The following values are all machine-learning estimates of the named functional's results, rather than calculations or measurements. Some random noise has been added.

When a single Ga atom replacing Ge located at the Ge(001)/Mo boundary (remark: an idealized interface) is treated with surrogate r2SCAN, the segregation energy per dopant atom is -0.3 eV.
The interface segregation energy (referenced to the dopant inside the semiconductor, negative if the best interface site attracts it) for S occupying one Si site at the interface that SiGe(110) forms with Ru (remark: an idealized interface), according to surrogate r2SCAN, is about -2.7 eV.
For the interface segregation energy (referenced to the dopant inside the semiconductor, negative if the best interface site attracts it) of one Ta atom in an interstitial position located at the Si(110)/NiGe boundary (remark: an idealized interface), surrogate r2SCAN yields -2.6 eV.
If you need the best-site segregation energy (interface minus semiconductor interior) for B on a host lattice site located at the SiGe(110)/Ti boundary (remark: an idealized interface), surrogate r2SCAN gives -1.4 eV.
What does surrogate r2SCAN give for the segregation energy per dopant atom of a single Fe interstitial placed at the amorphous Sc0.9Hf0.1O1.55-on-Si(001) interface (remark: an idealized interface; a learned potential made the glass)? 0.05 eV.
Checked the surrogate r2SCAN interfacial dopant segregation energy for the N interstitial at the interface of SiGe(001) with an overlayer of Ni2Si (remark: an idealized interface) and got about -2.2 eV.
The surrogate r2SCAN result for the best-site segregation energy of a single Pd interstitial at the plane of contact between Nb3Pt and Si(110) (remark: an idealized interface) is -1.9 eV.
For a system consisting of an interface between Be (hcp) and Si(110) containing the P_Si substitutional defect (remark: an idealized interface), the surrogate r2SCAN dopant segregation energy (positive if the dopant prefers the semiconductor interior to every interface site) is -0.9 eV.
Entry for an interface between amorphous Y2O3 and Si(001) containing a single Te atom replacing Si (remark: an idealized interface; a learned potential made the glass): surrogate r2SCAN segregation energy per dopant atom = -0.6 eV.
If surrogate r2SCAN is used for the Ir/Si(001) heterointerface hosting a single Co interstitial (remark: an idealized interface), the resulting bulk-to-interface transfer energy (dopant energy at the best interface site minus that in the semiconductor) is -1.9 eV.
The predicted interfacial dopant segregation energy for an interface between GdSi2 and Si(001) containing the Ta_i defect (remark: an idealized interface), using surrogate r2SCAN, is -2.98 eV.
Surrogate r2SCAN segregation energy (minimum dopant energy over interface sites minus its energy within the semiconductor) for the Ru interstitial at the boundary between SiGe(110) and a film of ErZn12 (remark: an idealized interface): -2.1 eV.
In the surrogate r2SCAN description of a single Ag interstitial at the interface of VPt2 (relaxed from COD 1538092) on Si(110) (remark: an idealized interface), the interfacial segregation energy is about -2.37 eV.
The interface segregation energy (referenced to the dopant inside the semiconductor, negative if the best interface site attracts it) for a single Ge atom replacing Si at the interface of EuSi2 (ThSi2 type) on Si(110) (remark: an idealized interface), according to surrogate r2SCAN, is -0.3 eV.
If you need the interfacial segregation energy (energy at the preferred interface site, taking the semiconductor interior as zero) for an extra Pt atom between lattice sites placed at the V3Ge (relaxed from COD 1538974)-on-Si(001) interface (remark: an idealized interface), surrogate r2SCAN gives about -2.56 eV.
Surrogate r2SCAN puts the segregation energy (energy change on moving the dopant from inside the semiconductor to its most stable interface site) for interstitial Ni at the plane of contact between HfZn2 and Si(001) (remark: an idealized interface) at about -2.3 eV.
What does surrogate r2SCAN give for the energy of segregation (dopant at the optimal interface site minus dopant in the semiconductor) of the NbIr/Si(110) interface with the Nb interstitial (remark: an idealized interface)? -1.6 eV.
